Lu2PdIr3 (space group #194) by ML-DFT-r2SCAN → phonon-limited resistivity at 300 K 54 μΩ cm
Np2CuNiPbNO2 (space group #129) by ML-DFT-PBEsol → phonon-limited resistivity at 300 K 68 μΩ cm
Ta3Ni2K2N3 (space group #139) by ML-DFT-r2SCAN → phonon-limited resistivity at 300 K 28.7 μΩ cm
NiRh5Se8 (space group #216) by ML-DFT-PBEsol → phonon-limited resistivity at 300 K 116 μΩ cm
Pu3I7Cl (space group #156) by ML-DFT-r2SCAN → phonon-limited resistivity at 300 K 214 μΩ cm
Co4OP3 (space group #221) by ML-DFT-r2SCAN → phonon-limited resistivity at 300 K 27.0 μΩ cm
Zr9Al2SnIr3C3 (space group #25) by ML-DFT-r2SCAN → phonon-limited resistivity at 300 K 87 μΩ cm
CuRu2Sb (space group #225) by ML-DFT-r2SCAN → phonon-limited resistivity at 300 K 13.4 μΩ cm
NiSeO (space group P63/mmc) by ML-DFT-r2SCAN → phonon-limited resistivity at 300 K 37.0 μΩ cm
Ti6V4AsHC8 (space group #194) by ML-DFT-r2SCAN → phonon-limited resistivity at 300 K 57 μΩ cm
FePd4In (space group #12) by ML-DFT-r2SCAN → phonon-limited resistivity at 300 K 8.9 μΩ cm
ZnAl2Ge2 (space group #139) by ML-DFT-r2SCAN → phonon-limited resistivity at 300 K 29.1 μΩ cm
Pa2AsS (space group #194) by ML-DFT-r2SCAN → phonon-limited resistivity at 300 K 37.1 μΩ cm
Sn4Pd5P5 (space group #63) by ML-DFT-PBEsol → phonon-limited resistivity at 300 K 50 μΩ cm
Pt5Si (space group #123) by ML-DFT-r2SCAN → phonon-limited resistivity at 300 K 12.1 μΩ cm
Mo3B4 (space group #88) by ML-DFT-PBEsol → phonon-limited resistivity at 300 K 22.0 μΩ cm
Sc3Cr2Ga8Cu4Ni (space group #12) by ML-DFT-r2SCAN → phonon-limited resistivity at 300 K 58 μΩ cm
Ca3Ni3Ge (space group #63) by ML-DFT-r2SCAN → phonon-limited resistivity at 300 K 32.7 μΩ cm
delta-U2Ti by ML-PBEsol + spin-orbit coupling → phonon-limited resistivity at 300 K 50 μΩ cm
Li4Mn9Si6Pd3Pb2 (space group #224) by ML-DFT-PBEsol → phonon-limited resistivity at 300 K 97 μΩ cm
Nb2AlN (space group #194) by ML-DFT-r2SCAN → phonon-limited resistivity at 300 K 22.3 μΩ cm
Ni2BeSi2 (space group #164) by ML-DFT-r2SCAN → phonon-limited resistivity at 300 K 6.9 μΩ cm
Fe2Ga (space group #139) by ML-DFT-r2SCAN → phonon-limited resistivity at 300 K 10.3 μΩ cm
Hf4Si5B4 (space group Cmmm) by ML-DFT-r2SCAN → phonon-limited resistivity at 300 K 22.0 μΩ cm